Values estimated by a neural network for possibly hypothetical materials (not first-principles results)

[ML-HSE06+SOC] junction between AlSb and InxGa1−xSb (x = 0.125) on AlP(001) (remark: this method failed a lab check): electron barrier from the first layer into the second = 0.2 eV
[ML-HSE06+SOC] In0.1875Al0.75Ga0.0625As/GaP on GaAs0.9375Sb0.0625(110) (remark: this method failed a lab check): electron barrier from the first layer into the second = -0.1 eV
[ML-HSE06+SOC] junction between InP and GaAs1−xSbx (x = 0.5) on Zn0.625Cd0.375Se(001) (remark: this method failed a lab check): electron barrier from the first layer into the second = 0.2 eV
[ML-HSE06+SOC] In0.875Ga0.125As/MgS0.0625Se0.9375 on Hg0.5Cd0.5S(001) (remark: this method failed a lab check): electron barrier from the first layer into the second = 1.2 eV
[ML-HSE06+SOC] junction between In0.5625Al0.4375As0.5Sb0.5 and Al0.375Ga0.625As0.0625Sb0.9375 on GaSb(001) (remark: this method failed a lab check): electron barrier from the first layer into the second = 0.4 eV
[ML-HSE06+SOC] junction between InxGa1−xP (x = 0.3125) and In0.375Al0.625As0.5625P0.4375 on AlP0.9375Sb0.0625(001) (remark: this method failed a lab check): electron barrier from the first layer into the second = -0.3 eV
[ML-HSE06+SOC] junction between ZnTe and InxGa1−xAs (x = 0.5) on GaAs(110) (remark: this method failed a lab check): electron barrier from the first layer into the second = -0.8 eV
[ML-HSE06+SOC] junction between Al0.0625Ga0.9375As0.5625Sb0.4375 and GaAs1−xSbx (x = 0.5) on GaAs(110) (remark: this method failed a lab check): electron barrier from the first layer into the second = 0.0 eV
[ML-HSE06+SOC] In0.375Ga0.625As0.5625Sb0.4375/Al0.75Ga0.25Sb on InP(001) (remark: this method failed a lab check): electron barrier from the first layer into the second = 0.6 eV
[ML-HSE06+SOC] junction between In0.4375Al0.0625Ga0.5P and In0.375Al0.625As0.9375P0.0625 on InP(001) (remark: this method failed a lab check): electron barrier from the first layer into the second = 0.2 eV
[ML-HSE06+SOC] junction between InxAl1−xP (x = 0.9375) and In0.5Al0.375Ga0.125As on InP(001) (remark: this method failed a lab check): electron barrier from the first layer into the second = 0.0 eV
[ML-HSE06+SOC] junction between InxGa1−xAs (x = 0.3125) and InxAl1−xAs (x = 0.3125) on GaAs(001) (remark: this method failed a lab check): electron barrier from the first layer into the second = 0.5 eV
[ML-HSE06+SOC] junction between Al0.8125Ga0.1875As0.625Sb0.375 and HgxCd1−xS (x = 0.125) on InP(001) (remark: this method failed a lab check): electron barrier from the first layer into the second = -1.1 eV
[ML-HSE06+SOC] junction between In0.5625Al0.375Ga0.0625As and InAs on InAs(001) (remark: this method failed a lab check): electron barrier from the first layer into the second = -0.5 eV
[ML-HSE06+SOC] junction between InxGa1−xP (x = 0.8125) and In0.1875Al0.8125As0.75Sb0.25 on InP(001) (remark: this method failed a lab check): electron barrier from the first layer into the second = 0.6 eV
[ML-HSE06+SOC] junction between Al0.5625Ga0.4375As0.875Sb0.125 and In0.3125Al0.6875As0.9375Sb0.0625 on GaP0.9375Sb0.0625(001) (remark: this method failed a lab check): electron barrier from the first layer into the second = -0.2 eV